Machine-learning estimates for materials that may not exist (not simulated directly)

ML-r2SCAN+rVV10 with HSE06 band edges predicts that P63/mmc C(0001) on Pm-3m RbCaF3(110) (remark: this method failed a lab check) has an electron barrier of 3.74 eV.